Properties predicted by machine learning for known or invented materials (not simulated directly):

ML-r²SCAN run on Ru3 Y4 Zn1 (P4/mmm) finished: estimated energy band gap = 0.00 eV
ML-r²SCAN run on Ag3 Ga1 Zn12 (P4/mmm) finished: shear modulus = 22.7 GPa
ML-r²SCAN run on Co1 Ga4 Ni3 Y2 (Pmm2) finished: free-carrier plasma frequency = 3.19 eV
ML-r2SCAN with HSE06 band edges run on Ba2 Cl1 Cu1 O2 (R-3m), substitutional Se impurity at the Cl site (SeCl) (remark: further charges may be stable) finished: (+/0) charge transition level above the VBM = 0.61 eV
ML-GGA-PBEsol run on (111)-oriented Ge2 Mo1 Pt4 Ta1 Ti5 surface (C2/m) finished: surface energy σ = 2.17 J/m^2
ML-r²SCAN run on W0.71Ta0.2Ni0.09 metallic glass (remark: a learned potential made the glass; the modulus is about 15% above a fully relaxed glass's) finished: E-modulus = 203 GPa
ML-HSE run on TbOS (Cmce) (remark: 4f levels left out) finished: estimated energy band gap = 2.28 eV
ML-r²SCAN run on As1 Te3 Tl3 (R3m) finished: electronic dielectric permittivity εel (r2SCAN meta-GGA) = 15.5
ML-r²SCAN run on (10-11)-oriented As1 Mg2 Pt1 surface (P63/mmc) finished: surface energy σ = 0.81 J/m^2
ML-HSE run on manganese gallium oxide (MnGa2O4) (I-4) finished: ΔHf = -1.96 eV per atom
ML-r²SCAN run on Ta(N) alloy at 500 K finished: Gibbs free energy of grain boundary segregation = -1.33 eV
ML-r²SCAN run on amorphous Fe72B20Te8 (remark: a learned potential made the glass) finished: ΔEf = 0.06 eV per atom
ML-RPBE run on (12-2)-oriented Ca1 Ge1 Sn2 Te4 surface (P2/m) finished: COOH adsorption energy (RPBE) = 0.23 eV
ML-r2SCAN+rVV10 run on Cd1 K1 P1 (Fmmm) finished: ΔHf = -0.41 eV per atom
ML-r²SCAN run on (001)-oriented K4 O4 Pt9 S8 Tl2 surface (Fmmm) finished: valence band maximum below the vacuum level = 3.84 eV
ML-r2SCAN+rVV10 run on Mg(0001)–ML Bi2Se3 interface finished: unrelaxed work of separation W_sep = 2.07 J/m^2